amorphous As oxynitride with 37% N / ML-DFT (r2SCAN) (remark: a learned potential made the glass) / formation energy: -1.17 eV/atom
MnNiSb (F-43m) / ML-DFT (r2SCAN) (remark: without LO-TO splitting) / top optical phonon: 226 cm-1
HfTe2(0001)/AlSb(110) Schottky contact / ML-r²SCAN+rVV10 with HSE06 band edges (remark: this method failed a lab check) / electron barrier: 1.17 eV
PdPb2 on SiGe(110) / ML-r²SCAN with HSE06 band edges (remark: this method failed a lab check) / electron barrier: 0.79 eV
In0.25Al0.125Ga0.625As–GaSb0.25P0.75 heterointerface (substrate: Al0.9375Ga0.0625As(001)) / ML-HSE06 + SOC (remark: this method failed a lab check) / electron barrier from the first layer into the second: 0.36 eV
MoZn (P4/nmm), (001) surface plane / ML-DFT (r2SCAN) / work function: 3.96 eV
Na2O(110) on As2Te3(001) / ML-r²SCAN+rVV10 (remark: this method failed a lab check) / work of separation: 0.79 J/m²
CdTi3N2 (Imm2), (010) surface plane / ML-DFT (r2SCAN) / adsorption energy of NH3 by r2SCAN: -1.14 eV